Estimates, from a fitted model

For each compound: ML-estimated melting temperature T_m [K]; ML-estimated coefficient of thermal conductivity [W m⁻¹ K⁻¹]; ML-estimated enthalpy of formation from the elements [eV/atom]; ML-estimated bulk modulus [GPa]
Mo8Al is 2373 37.4 -0.09 247
P11Co [Immm] is 1054 8.1 -0.23 83
MgGe3 is 736 16.7 -0.05 60
CoSnPr4 is 1076 0.80 -0.42 46.9
YVCd2O6 [Cmc21] is 1475 2.17 -2.4 115
CaMg5 is 875 63 -0.06 33.0
BrO is 270 2.15 -0.07 8.9
AgNaS is 1102 0.92 -0.70 44.8
PbSc2 is 1889 3.90 -0.59 69
V5Tb2Se6 is 1771 2.20 -1.2 74
CdRb3Cl5 is 850 0.88 -2.0 16.1
Ba2SnAs2S6 is 1070 0.73 -1.1 28.3
CdGeYb is 1287 3.62 -0.56 65
CFN [Pmmn] is 185 5.4 -0.32 5.8
Ho2GdSeS is 1951 4.37 -1.8 76
In3AgSb2Te2 [P-4m2] is 914 1.64 -0.23 41.1
Na2Ca is 500 81 -0.01 10.0
SiTe3O is 800 1.18 -0.62 24.1
Sr2Ni(BO3)2 is 1716 3.15 -2.8 105
Mo5Ca is 2123 34.7 0.13 184
ErCuSi2 is 1502 23.3 -0.59 110
Gd2TeBr2 is 1392 1.75 -1.8 29.5
Mg3Al2O6 is 2110 11.5 -3.3 175
CaAs2Cl12 is 365 1.02 -1.0 9.9
CsCaH6N3 is 667 2.01 -0.48 23.9
MoS0.36Se1.64 is 1465 24.5 -0.8 47.9
MnSn3W3Se10 is 1145 1.17 -0.47 44.0
Y3ClO4 is 2399 5.8 -3.8 105
InAg(GeS3)2 is 1018 0.91 -0.52 37.3
La3FeMoO8 is 1844 1.86 -3.0 129
ORu is 1683 36.8 -0.73 251